Estimated by a model fitted to DFT

We ran ML-estimated r2SCAN on In migration by the vacancy mechanism in SiC (P63mc) (4H, on C's site, paired with a vacancy of C, charge +1) and found that its hopping barrier for long-range diffusion is 5.13 eV.
When vacancy-assisted Mo on C sites (with V_C) with charge 0 in C (Fd-3m) (diamond-cubic) is calculated with surrogate r2SCAN, the hopping barrier for long-range diffusion is 9.02 eV.
We ran ML-predicted r2SCAN on S substituting As and migrating via a As vacancy, q = -1 in AlAs (zinc-blende) and found that its hopping barrier for long-range diffusion is 2.6 eV.
When Se_O bound to a nearest-neighbour O vacancy [-2] in SiO2 (α-quartz) is calculated with surrogate r2SCAN, the rate-limiting migration barrier is 4.89 eV.
We ran ML-r2SCAN on vacancy-assisted Te on F sites (with V_F) in charge state 0 in YF3 (Pnma) (orthorhombic) and found that its kinetic barrier to long-range diffusion is 1.81 eV.
When interstitially diffusing Sn in the 0 charge state in LiTaO3 (R3c) (rhombohedral) is calculated with estimated r2SCAN, the migration energy is 0.87 eV.
We ran ML-HSE06 on the Ti interstitial carrying total charge +1 in zinc-blende InP and found that its migration barrier is 1.32 eV.
When the +1 state of mobile interstitial I in Ge (diamond-cubic) is calculated with ML-estimated r2SCAN, the diffusion barrier is 1.58 eV.
We ran surrogate r2SCAN on the interstitial O atom carrying total charge +2 in AlN (P63mc) (wurtzite) and found that its rate-limiting migration barrier is 2.18 eV.
When the Nb_Zn–V_Zn complex with charge +1 in ZnTe (F-43m) (zinc-blende) is calculated with surrogate r2SCAN, the migration barrier is 1.56 eV.
When La on Co moving with a neighbouring V_Co in Co (P63/mmc) (hcp) is calculated with estimated r2SCAN, the energy barrier for diffusion (excluding formation) is 1.45 eV.
We ran estimated r2SCAN on mobile interstitial Co [+1] in GeO2 (P3121) (α-quartz) and found that its rate-limiting migration barrier is 0.31 eV.
When Ta on interstitial sites carrying total charge +2 in Ga2O3 (C2/m) (β-phase) is calculated with ML-estimated r2SCAN, the long-range migration barrier is 1.51 eV.
When the +3 state of Lu in interstitial configuration in silicon is calculated with ML-estimated HSE06, the rate-limiting migration barrier is 1.54 eV.
We ran estimated r2SCAN on Cr(Co) diffusing via V(Co) in CoSi2 (Fm-3m) (fluorite-type) and found that its migration energy is 2.48 eV.
When Sr migration by the interstitial mechanism in SnO2 (P42/mnm) (rutile, charge +2) is calculated with ML-predicted r2SCAN, the hopping barrier for long-range diffusion is 0.59 eV.